Estimates, from a fitted model

Columns: ML-estimated elastic constant C11 [GPa]; ML-estimated hardness H [GPa]; ML-estimated atomic volume [Å³]; ML-estimated Debye temperature θ_D [K]
Cu0.93Au0.07 = 181 3.19 12.14 321
LiTaMo = 219 3.66 16.55 290
Ag<sub>0.9</sub>Ge<sub>0.1</sub> = 131 2.29 17.02 200
LuB<sub>2</sub>Mg<sub>2</sub>N = 303 10.8 12.17 552
Ti<sub>2</sub>CaSr<sub>5</sub>Te<sub>4</sub>O<sub>22</sub> = 191 6.6 13.20 445
EuTi<sub>0.96</sub>Nb<sub>0.04</sub>O<sub>3</sub> = 321 10.2 12.00 533
Sr<sub>6</sub>GeO<sub>8</sub> = 172 6.3 16.25 428
RbFeRu2O8 = 135 5.7 15.29 277
PbS<sub>0.95</sub>Se<sub>0.05</sub> = 124 0.65 26.2 189
Co<sub>5</sub>Ge = 267 3.83 11.47 395
AuCu<sub>3</sub>CrRb<sub>3</sub>Cl<sub>15</sub> = 22.8 1.06 26.5 148
Cu0.95Sn0.05 = 180 4.17 12.13 332
Ni2Ge (Fm-3m) = 227 3.63 11.62 331
Pt<sub>23</sub>Rb<sub>4</sub> = 231 2.83 18.17 247
Sm<sub>2</sub>Zr<sub>1.8</sub>Hf<sub>0.2</sub>O<sub>7</sub> = 298 12.0 13.56 503
cubic Mg<sub>2</sub>Sn<sub>0.15</sub>Ge<sub>0.85</sub> (Fm-3m) = 111 4.73 22.2 457
Fe<sub>2.925</sub>Ca<sub>0.0802</sub>Ba<sub>0.0008</sub>Mg<sub>0.069</sub>Al<sub>1.9</sub>Si<sub>3</sub>O<sub>12</sub> = 303 13.9 9.57 714
tungsten tetrafluoride (WF<sub>4</sub>) = 83 4.08 13.07 255
K5Mn3Cl11 = 43.8 0.464 26.8 241
Sc3Ga2Co = 153 6.4 17.99 379
Ti<sub>0.13</sub>V<sub>0.87</sub> = 209 3.01 14.23 380
Mo<sub>3</sub>As<sub>7</sub> = 259 6.7 17.06 411
ZrSe = 179 4.58 19.92 354
Zn<sub>0.9</sub>Hg<sub>0.1</sub>O<sub>2</sub>H<sub>2</sub> = 58 1.97 10.44 312
Cu0.9977Ti0.0023 = 168 1.91 11.75 341
Ru<sub>2</sub>Al<sub>2</sub>Sm = 183 6.1 17.71 305
YCdO3 = 208 6.1 14.25 385
BiAs<sub>3</sub>P<sub>4</sub>S<sub>16</sub> = 43.8 1.03 24.2 209
NbC0.882B0.098 = 557 21.3 11.31 709
cubic Ta<sub>2</sub>MnPb<sub>3</sub>O<sub>9</sub> (Pm-3m) = 183 5.1 13.70 317
Co<sub>2</sub>LuB<sub>2</sub>C = 319 11.5 10.46 423
BGa<sub>4</sub>As<sub>5</sub> = 135 7.8 20.7 366